HfTeS (No. 121); ML-r2SCAN+rVV10; frequency of the uppermost LO branch as q → 0 342 cm⁻¹
CuInON (Pca21); ML-DFT (r2SCAN); frequency of the uppermost LO branch as q → 0 676 cm⁻¹
BiMgO₅As (No. 2); ML-DFT (r2SCAN); frequency of the uppermost LO branch as q → 0 904 cm⁻¹
β-indium iodate; ML-r2SCAN+rVV10; frequency of the uppermost LO branch as q → 0 842 cm⁻¹